{"formula": "Bi dissolved in Co at 450 K", "xc": "ML-r²SCAN", "free energy of solute segregation to grain boundaries [eV]": -1.07}
{"formula": "a-Y₂₄.₇Hf₁₂.₇O₆₂.₅", "xc": "ML-r2SCAN with HSE06's shift", "remark": "a learned potential made the glass; this method failed a lab check", "estimated band gap energy by the Tauc method [eV]": 5.43}
{"formula": "PdHfO4", "sg": "C2/m", "xc": "ML-r2SCAN+rVV10", "bulk modulus B0 [GPa]": 110}
{"formula": "Ca-Nb-In-Sn compound Ca₃Nb₉In₉Sn₄", "sg": "C222₁", "xc": "ML-r²SCAN", "estimated bandgap energy [eV]": 0.00}